Values estimated by a neural network for known or invented materials (not simulated directly)

* SrHf2Pa2VO10 [Pnnm, #58]: ML-r2SCAN+U estimated band gap 0.62 eV
* Cd3TeO5 [Immm, #71], (001) surface: ML-r2SCAN work function 4.37 eV